{"compound": "Y2Ti2SiO9", "space_group": "C2/m", "system": "La on O's site", "method": "ML-HSE06", "remark": "further charges may be stable", "(+1/0) level relative to the valence band maximum [eV]": 3.94}
{"compound": "NH4CsBr2", "space_group": "#141", "system": "H-site vacancy", "method": "ML-HSE06", "remark": "further charges may be stable", "(+1/0) level relative to the valence band maximum [eV]": 1.48}
{"compound": "Bi2TeS2", "space_group": "#160", "system": "La substituting for S", "method": "ML-HSE06", "remark": "further charges may be stable", "(+1/0) level relative to the valence band maximum [eV]": 1.11}
{"compound": "BaGaGeH", "space_group": "#156", "system": "Rh substituting for Ga", "method": "ML-r2SCAN with HSE06 band edges", "remark": "further charges may be stable", "(+1/0) level relative to the valence band maximum [eV]": 0.28}
{"compound": "Ca2LaYTe5", "space_group": "#2", "system": "La-on-Ca antisite", "method": "ML-r2SCAN+rVV10 with HSE06 band edges", "remark": "further charges may be stable", "(+1/0) level relative to the valence band maximum [eV]": 1.49}
{"compound": "Li6Ca3Si3H16C23", "space_group": "#215", "system": "Si-site vacancy", "method": "ML-r2SCAN with HSE06 band edges", "remark": "further charges may be stable", "(+1/0) level relative to the valence band maximum [eV]": 1.12}
{"compound": "Bi2Se3", "space_group": "#12", "system": "Fe substituting for Bi", "method": "ML-DD-RSH-CAM", "remark": "further charges may be stable", "(+1/0) level relative to the valence band maximum [eV]": 0.01}
{"compound": "CuMgVO4", "space_group": "#63", "system": "Mg-on-Cu antisite", "method": "ML-r2SCAN with HSE06 band edges", "remark": "further charges may be stable", "(+1/0) level relative to the valence band maximum [eV]": 1.59}
{"compound": "Sb2Se3", "space_group": "#12", "system": "F substituting for Se", "method": "ML-HSE06", "remark": "further charges may be stable", "(+1/0) level relative to the valence band maximum [eV]": 0.82}
{"compound": "cubic AlSb", "system": "Sb-site vacancy", "method": "ML-HSE06", "remark": "further charges may be stable", "(+1/0) level relative to the valence band maximum [eV]": 0.80}
{"compound": "Na7TaO6", "space_group": "#146", "system": "Cl substituting for O", "method": "ML-r2SCAN with HSE06 band edges", "remark": "further charges may be stable", "(+1/0) level relative to the valence band maximum [eV]": 4.09}
{"compound": "TlBa2IrTa2O9", "space_group": "P-3m1", "system": "interstitial H", "method": "ML-HSE06", "remark": "further charges may be stable", "(+1/0) level relative to the valence band maximum [eV]": 2.30}
{"compound": "AlSiP3", "space_group": "#62", "system": "S substituting for P", "method": "ML-HSE06", "remark": "further charges may be stable", "(+1/0) level relative to the valence band maximum [eV]": 0.81}
{"compound": "chalcopyrite MgGeP2", "system": "Sb substituting for Ge", "method": "ML-HSE06", "remark": "further charges may be stable", "(+1/0) level relative to the valence band maximum [eV]": 1.76}
{"compound": "Sr3MgSb2O", "space_group": "C2/c", "system": "interstitial Sr", "method": "ML-r2SCAN+rVV10 with HSE06 band edges", "remark": "further charges may be stable", "(+1/0) level relative to the valence band maximum [eV]": 1.58}
{"compound": "AgGaS2", "space_group": "I-42d", "system": "Si on Ga's site", "method": "ML-DD-RSH-CAM", "remark": "further charges may be stable", "(+1/0) level relative to the valence band maximum [eV]": 2.79}